Task: estimate the ML-r²SCAN result for Cd5Se4S (R3m).
Answer: static ε_r 9.8

Q: What does ML-r2SCAN+rVV10 give for BL TaCoTe3 (remark: this method failed a lab check)?
A: The work of separation is 0.339 J m⁻².

Q: What does ML-G0W0 with spin-orbit coupling give for cubic PbHgS2 (Fd-3m, no. 227)?
A: The predicted E_gap is 0.67 eV.

Task: estimate the ML-r²SCAN result for a neutral Va_N center in hexagonal NaHf11Mo2N15 (P6_3/mmc, no. 194) (N-rich).
Answer: E_f 1.95 eV